At the ML-r²SCAN with HSE06 band edges level, PdH on Ga2AsSb(110) (remark: this method failed a lab check) shows a Schottky barrier to the conduction band of 0.15 eV. According to ML-r²SCAN with HSE06 band edges, ErAs on 6H-SiC(0001) (remark: this method failed a lab check; 4f levels left out) has a Schottky barrier to the conduction band of 1.39 eV.